Rough figures, taken from calculations and perturbed at random

{"compound": "diamond cubic Si", "space_group": "Fd-3m", "system": "Ag on the Si site", "method": "approximate HSE06", "-1/-2 ionization level above the VBM [eV]": 1.35}
{"compound": "α-Al2O3", "space_group": "R-3c", "system": "N on the O sublattice as a nearest neighbour of substitutional C on the Al site", "method": "approximate HSE06", "remark": "C_Al–N_O(-4) has rearranged away from the named sites; C_Al–N_O(-4) may not be converged; the host may rearrange around C_Al–N_O(-4); the host may rearrange around C_Al(-3)", "binding energy (positive if they attract) (C_Al(-3) + N_O(-1) → C_Al–N_O(-4)) [eV]": -1.02}
{"compound": "HfZrO4", "space_group": "Pc", "system": "F-on-O substitution and O at an interstitial site side by side, an ordered alloy", "method": "approximate HSE06", "remark": "the host may rearrange around F_O–O_i(+2); the host may rearrange around F_O–O_i(+1)", "E(+2/+1) − E_VBM [eV]": 0.28}
{"compound": "rhombohedral LaAlO3", "space_group": "R-3c", "system": "vacant La site with F on the O sublattice as its nearest neighbour", "method": "approximate HSE06", "ε(-1/-2) − E_V [eV]": 1.25}
{"compound": "β-Ga2O3", "system": "single Mg atom replacing Ga directly beside Mg substituting for Ga", "method": "approximate HSE06", "binding energy with the Fermi level at the conduction band's bottom [eV]": -0.46}
{"compound": "ZnS", "space_group": "F-43m", "system": "Au(i) carrying total charge +1, zinc-blende", "method": "approximate r2SCAN", "diffusion barrier (in all three dimensions) [eV]": 0.35}
{"compound": "AlN", "system": "vacancy-assisted Ge on Al sites (with V_Al) in the -2 charge state, wurtzite", "method": "approximate HSE06", "energy barrier for diffusion (excluding formation) (within the (0 0 1) plane) [eV]": 2.52}
{"compound": "rutile SnO2", "system": "Ga_Sn-Sb_Sn pair", "method": "approximate HSE06", "+2/+1 thermodynamic level (from VBM) [eV]": -0.16}